{"compound": "Pb4BiFeTi4O15", "space_group": "#35", "method": "ML-GW (G0W0@r2SCAN)", "estimated E_g [eV]": 2.87}
{"compound": "Ca2Cu12Cd2BN", "space_group": "#115", "method": "ML-DFT-r2SCAN", "estimated E_g [eV]": 0.00}
{"compound": "(103) SrSb2Sn2 surface", "space_group": "#139", "method": "ML-DFT-r2SCAN", "surface energy [J/m²]": 0.26}
{"compound": "Ta(110) on SrMoO4(001) (scheelite structure)", "method": "ML-r2SCAN+rVV10 with HSE06 band edges", "n-type Schottky barrier [eV]": 0.71}